Zr3Pd4Ge2Si2 in #71
functional: ML-r2SCAN
cohesive energy: 5.54 eV/atom

C12H20O2 in #4
functional: ML-r2SCAN+rVV10
universal anisotropy index: 1.37